Output of a DFT surrogate for known or invented materials (not calculations):

compound	symmetry	case	theory	remark	result
tetragonal Ba2ZnN2 (110) with a cubic GaSb (100) overlayer, coincidence cell 2	-	-	ML-r2SCAN+rVV10 with HSE06 band edges	-	valence band offset Ev(GaSb) − Ev(Ba2ZnN2) 1.2 eV
MnIn8Cu2Ag2Ir3	P31m	-	ML-r²SCAN	-	formation enthalpy -0.1 eV per atom
CsYSiS4	P212121	-	ML-r2SCAN and r2SCAN+rVV10	-	high-frequency dielectric constant 4.2
crystalline CdInN2/amorphous Al2O3 stack	-	-	ML-r²SCAN	a learned potential made the glass	work of separation with slabs frozen at the interface geometry 1.5 J m⁻²
BaMoO3(SeO3)	P21/c	Cs(Ba) center	ML-r2SCAN with HSE06 band edges	further charges may be stable	(-/0) CTL above the VBM 1.1 eV
CuSO4	Pnma	-	ML-HSE	-	high-frequency dielectric constant 3.1
ordered InAs0.5P0.5	P-4m2	P(In) center	ML-HSE	further charges may be stable	(0/+) CTL above the VBM 0.8 eV
SrPaTaO6	Pna21	-	ML-r²SCAN	-	shear modulus 68 GPa
Cu2SiTe2S	Imm2	-	ML-r²SCAN	-	ωp 1.3 eV
Fm-3m HfC(100) on P21/c Bi2O3(10-1)	-	-	ML-r2SCAN+rVV10	this method failed a lab check	ideal work of separation 0.9 J m⁻²
CrFeRh	I4mm	V(Rh)^{0} center, Rh-rich	ML-r²SCAN	-	E_form 2.1 eV
amorphous La44Si43Y13 oxide	-	-	an ML model of a learned potential	-	mass per unit volume 4.7 g cm⁻³
Cs3O(ClO2)	I4cm	-	ML-r²SCAN	-	electron band mass 6 m_e
NdTiFeSO7	P3	-	ML-r2SCAN+U	-	shear modulus 45 GPa
InAs0.5P0.5/Al0.125Ga0.875As0.0625Sb0.9375, (001) orientation, at the in-plane lattice constant of InP	-	-	ML-HSE06 with spin–orbit coupling	this method failed a lab check	valence band offset Ev(InAs0.5P0.5) − Ev(Al0.125Ga0.875As0.0625Sb0.9375) -0.9 eV
Sr3BO4F	I4/mcm	-	ML-r²SCAN	-	electron band mass 0.5 m_e
Si (001) contacted by RhO2, with Zr segregated at the interface	-	-	ML-r²SCAN	-	γ_int -5.0 J m⁻²
orthorhombic ZnSiN2 (010)/cubic PbSe (110) stack	-	-	ML-r2SCAN+rVV10	this method failed a lab check	ideal work of separation 0.8 J m⁻²
Ge (001) contacted by TiN	-	-	ML-r2SCAN with HSE06 band edges	this method failed a lab check	electron injection barrier 0.7 eV
ordered Mg0.25Hg0.75S	P-43m	Li(i) center	an ML model of the study of a defect (r2SCAN+rVV10, against HSE06's band edges)	further charges may be stable	ΔEf of the defect at midgap under optimal growth conditions for its formation -0.1 eV
Pnma MoO3(100) on I41/a SrMoO4(001)	-	-	ML-r2SCAN+rVV10	this method failed a lab check	ideal work of separation 0.3 J m⁻²
In0.1875Al0.8125Sb/MgS0.1875Se0.8125 on InP(001)	-	-	ML-HSE06 with spin–orbit coupling	this method failed a lab check	valence band offset Ev(In0.1875Al0.8125Sb) − Ev(MgS0.1875Se0.8125) 2.5 eV
HfFe6Si6	P21	-	ML-r²SCAN	-	ωp 1.3 eV
Ga4PAs3	P-43m	interstitial P	ML-HSE	further charges may be stable	(-/0) CTL above the VBM 0.9 eV